Estimates, from a fitted model

Each compound, then its ML-estimated band gap E_g [eV]
Rb$_{2}$Ti$_{0.2}$Sn$_{0.8}$Cl$_{6}$ is 3.15
LaSI$_{0.9}$Br$_{0.1}$ is 3.48
Cr$_{2}$GeO$_{4}$ is 2.33
AlP$_{0.05}$N$_{0.95}$ is 5.46
Sr$_{2}$GdNbO$_{6}$ (Fm-3m, #225) is 4.02
NaBiPtS$_{3}$ is 1.04
LiPrS$_{1.9}$Se$_{0.1}$O$_{8}$ is 6.87
Tl$_{0.4}$Li$_{1.6}$ZnSiS$_{4}$ is 3.22
Rb$_{3}$Li(MoO$_{4}$)$_{2}$ is 4.58
Ga$_{1.4}$In$_{0.6}$Se$_{3}$ is 2.23
BiScB$_{1.92}$Al$_{0.08}$O$_{6}$ is 3.68
Cs$_{2}$Sn$_{2.99}$Ba$_{0.01}$Sb$_{2}$S$_{10}$ is 2.30
Be2SnSi0.96Ge0.04P4 is 1.78
NaMg$_{4}$P$_{3}$ is 1.98
SiC$_{0.98}$O$_{0.02}$ is 2.85
NaZn$_{2}$AlS$_{4}$ is 3.87
Sr$_{0.2}$Pb$_{0.8}$Se is 0.69
CsPb$_{0.1}$Sn$_{0.9}$I$_{3}$ is 1.27
NO$_{2}$SbSr is 2.54
TbV$_{2}$O$_{5}$ is 0.77
VNa3Se4 is 1.70
Rb$_{3}$Li$_{2}$I$_{5}$ is 5.45
Sm1.3Bi0.7S3 is 1.35
Li4SeS is 3.90